Neither calculated nor measured, every value below is a machine-learned model's estimate of what the named method would find. Some random noise has been added.

Applied to the interface between In(101) and Sr-ended cubic perovskite-type SrMoO3(001) containing C at 1.12 monolayer coverage (remark: not checked against measurements), estimated r2SCAN gives the relaxed separation energy per unit area as 0.27 J/m2.
With exchange and correlation described by estimated r2SCAN+rVV10, the relaxed separation work (lower of the values for leaving the impurity on the film or on the substrate) for an interface holding N at 10.3 atoms per nm² between Os(0001) and W-ended WC(0001) (tungsten carbide structure) (remark: this method has passed no lab check, and failed one on pairs that react) is 3.5 J/m2.
The table lists the estimated HSE06 defect-defect binding energy for a single Ni interstitial next to the B_i defect in SiGe, ordered as zinc blende (the real alloy is random) (remark: all defects neutral) as about 1.49 eV.
Estimated r2SCAN+rVV10 | a film of Cd(0001) on B-ended NbB2(0001) (aluminium diboride structure) with Cl at a coverage of 1 ML at the interface (remark: this method has passed no lab check, and failed one on pairs that react) | work of separation after relaxation | 0.5 J/m²
Checked the estimated r2SCAN segregation energy (dopant energy at the best interface site minus that inside the semiconductor) for Ge at a site normally held by Si sitting between the Ga film and the Si(111) surface (remark: an idealized interface) and got -0.39 eV.
If estimated HSE06 is used for the nearest-neighbour configuration of the S interstitial and Zr on a host lattice site in germanium (remark: all defects neutral), the resulting defect-defect binding energy is 2.07 eV.
Evaluating the interfacial work of separation for Al3Sc(111) on C49-type TiSi2(001) with 11.9 atoms of C per square nanometre between them (remark: this method has passed no lab check, and failed one on pairs that react) with estimated r2SCAN+rVV10 gives about 2.0 J/m2.
